Machine-learning estimates, not calculations

{"compound": "Ag (111)/K-terminated KMgF3 (001) interface", "method": "ML-predicted r2SCAN+rVV10", "remark": "this method failed a lab check: a work of adhesion's change between two substrates", "interfacial work of separation [J/m^2]": 0.28}
{"compound": "rhombohedral Sb (0001) grown on TiSi2 (010) [Fddd]", "method": "ML-predicted r2SCAN+rVV10", "interfacial work of separation [J/m^2]": 0.95}
{"compound": "P63/mmc Re(10-10) on Fm-3m YSe(100)", "method": "ML-predicted r2SCAN+rVV10", "interfacial work of separation [J/m^2]": 2.16}
{"compound": "cubic Fe (110) grown on rhombohedral Bi (0001)", "method": "ML-predicted r2SCAN+rVV10", "interfacial work of separation [J/m^2]": 1.51}